Surrogate-model predictions

[ML-estimated r2SCAN] ZrSiO4 in I41/amd, tetragonal, diffusion of interstitial In, zircon-type, charge state +1: migration barrier = 0.17 eV
[ML-estimated HSE06] ZnSe in F-43m, Zr migration by the interstitial mechanism, zinc-blende, charge +2: migration barrier = 1.4 eV
[ML-predicted HSE06] diamond cubic Si in Fd-3m, As on Si's site next to interstitial Na: association energy (positive means attraction) for neutral pair from neutral constituents = 0.09 eV
[surrogate r2SCAN] HfO2 in P21/c, As migration by the vacancy mechanism, monoclinic, on O's site, paired with a vacancy of O, charge +3: migration barrier = 2.75 eV